the (210) NaInSe₂ surface in Pna2₁, #33 was studied in ML-r2SCAN, where its ionization potential equals 5.63 eV.
Within ML-r2SCAN+rVV10, the (203̄) Y₆Mg₃O₂P₂Se₆F₂ surface in P1̄, #2 is found to have an ionization potential of 4.94 eV.
the (201̄) CoNiO₂ surface in C2/m, #12 was studied in ML-r2SCAN, where its ionization potential equals 4.26 eV.
the (011̄2) ScPa₂InO₈ surface in R32, #155 was studied in ML-r2SCAN, where its ionization potential equals 6.73 eV.
The (010) surface of Zn2AlPN4 in Aem2 was studied in ML-r2SCAN, where its ionization potential equals 5.31 eV.
the (100) Ag₄(SO₄)Se surface in P2₁3, #198 was studied in ML-r2SCAN, where its ionization potential equals 6.39 eV.
The (110) surface of Sr2SiS4 in P21/m was studied in ML-r2SCAN+rVV10, where its ionization potential equals 4.88 eV.
the (0001) cadmium cyanamide surface in P6₃/mmc, #194 was studied in ML-r2SCAN, where its ionization potential equals 5.24 eV.